Surrogate-model predictions for known or invented materials.

NaSmUSiO<sub>7</sub> (P-1), temperature: 300 K by ML-DFT (r2SCAN) → lattice thermal conductivity without isotope scattering 1.67 W/m·K
Na<sub>4</sub>Sc<sub>3</sub>InSi<sub>8</sub>O<sub>24</sub> (P2) by ML-DFT (r2SCAN) → lattice contribution to the thermal conductivity at 300 K (directional average, single isotope per element, r2SCAN + BTE) 3.4 W/m·K